Pt2NiGa (space group P4/mmm, #123) was studied in ML-r2SCAN, where its mean atomic volume equals 13.7 Å³/atom.

Within ML-r²SCAN+U, Ni4CoBr6F (space group Cm, #8) is found to have a mean atomic volume of 21.5 Å³/atom.